# Properties predicted by machine learning for real and hypothetical materials (not calculations)

olivine-type Ca$_{2}$SiSe$_{4}$, aluminum substituting for silicon by ML-r²SCAN+rVV10 with HSE06 band edges (remark: further charges may be stable) → acceptor level (-/0) above E$_{v}$ 0.7 eV
AlIrRuCr [No. 216], silicon substituting for aluminum by ML-r²SCAN with HSE06 band edges (remark: further charges may be stable) → acceptor level (-/0) above E$_{v}$ 0.7 eV
AgVO$_{3}$·H$_{2}$O [No. 62], strontium substituting for oxygen by ML-HSE06 hybrid DFT (remark: further charges may be stable) → acceptor level (-/0) above E$_{v}$ 2.3 eV
FrRb2As [Cmcm], As on Fr's site by ML-HSE06 hybrid DFT (remark: further charges may be stable) → acceptor level (-/0) above E$_{v}$ 0.7 eV